Machine-learning estimates, not calculations

| compound | space group | case | method | remark | result |
|---|---|---|---|---|---|
| β-Si3N4 | - | C-on-N substitution paired with Sb substituting for Si at nearest-neighbour distance | surrogate HSE06 | - | binding energy at E_F = the valence band's top -0.34 eV |
| bulk 2H-MoS2 | - | nearest-neighbor pair of an extra, interstitial H atom and an extra, interstitial Co atom | ML-HSE06 | - | binding energy evaluated at the conduction band's bottom 0.8 eV |
| wurtzite GaN | - | empty N lattice site in the first coordination shell of the Ga_i defect | estimated HSE06 | shallow levels aren't counted | +3/+2 charge-state transition energy above the VBM 1.19 eV |
| SiC | P63mc | substitutional Zr on the Si sublattice diffusing with a Si vacancy carrying total charge -1, 4H | ML-HSE06 | - | kinetic barrier to long-range diffusion 4.03 eV |
| ZrO2 | - | +4 state of Mn interstitial, tetragonal | surrogate HSE06 | - | long-range migration barrier 2.28 eV |
| monoclinic HfO2 | P21/c | C_Hf-Mo_Hf pair | ML-predicted HSE06 | shallow levels aren't counted | +3/+2 level, VBM-referenced 0.31 eV |
| bulk 2H-WSe2 | - | substitutional Zn on the W sublattice paired with a V_Se vacancy | ML-estimated HSE06 | - | reaction energy gain for Zn_W(0) + v_Se(0) → Zn_W–v_Se(0) 1.29 eV |
| HfZrO4 | Pc | Li_Hf-Cu_i pair, an ordered alloy | ML-predicted HSE06 | - | fixed-charge binding energy for Li_Hf(0) + Cu_i(+2) → Li_Hf–Cu_i(+2) 1.31 eV |
| AlN | P63mc | Cd interstitial in charge state +2, wurtzite | surrogate HSE06 | - | hopping barrier for long-range diffusion 0.95 eV |
| HfSiO4 | I41/amd | Ge on the Hf site next to Sn replacing a Hf atom | ML-HSE06 | shallow levels aren't counted | transition level below conduction band (0/-2) 2.42 eV |
| α-Al2O3 | R-3c | F_i defect in the first coordination shell of Cl occupying one O site | surrogate HSE06 | - | binding energy of the +2 complex 0.42 eV |
| diamond cubic Si | Fd-3m | nearest-neighbour pair of one Te atom in place of a host Si atom and an extra Cr atom between lattice sites | ML-predicted HSE06 | - | binding energy (positive if they attract) (Fermi level at the conduction band's bottom) 0.75 eV |